# ML estimates for possibly hypothetical materials (not simulated directly)

| Compound | Symmetry | Case | Functional | Remark | Result |
|---|---|---|---|---|---|
| hexagonal GeSbO2 | No. 194 | - | ML-DFT-r2SCAN | - | λ at the reflectance dip 541 nm |
| orthorhombic Ba6Ge3Pd6Ru3Rh5 | No. 57 | - | ML-DFT-r2SCAN | - | Im ε_inter at ħω = 2 eV 17.9 |
| orthorhombic Hf2Al3Fe13Sn2Pd | No. 63 | - | ML-DFT-r2SCAN | - | largest principal plasma frequency 3.58 eV |
| BaTcO3 | Pnma | - | ML-DFT-r2SCAN | - | 44 component of the elastic stiffness tensor in Voigt notation 68.3 GPa |
| monoclinic MgSbF5 | No. 14 | - | ML-r2SCAN + spin-orbit coupling | - | electronic band gap at the r2SCAN+SOC level 4.81 eV |
| tetragonal Cs2ScI5Cl | No. 107 | - | ML-r2SCAN+U | - | volume 44.3 Å3/atom |
| CuZn2InS4 | I-42m | Mg on Cu's site | ML-r2SCAN with HSE06 band edges | further charges may be stable | donor ionization energy (+/0) 0.03 eV |
| trigonal TiRu4Ga5 | No. 164 | - | ML-DFT-r2SCAN | - | Im ε_inter at ħω = 1.5 eV 24.6 |